Machine-learning estimates, not calculations

When Na replacing Al paired with an O interstitial in alpha-aluminum(III) oxide (space group R-3c) is calculated with estimated HSE06 (remark: shallow levels aren't counted), the transition level above valence band (-2/-4) is 4.96 eV.